Estimated by a model fitted to DFT

With surrogate HSE06, we obtain for a complex of a bromine atom occupying an oxygen site and substitutional lanthanum on the hafnium sublattice in monoclinic HfO2 a binding energy of the pair in charge state +4 of 0.82 eV. With ML-HSE06, we obtain for a nearest-neighbor pair of Sr on the Al site and Ge in place of one Al atom in α-Al2O3 (remark: shallow levels aren't counted) a thermodynamic +2/+1 level above the valence band of 0.5 eV.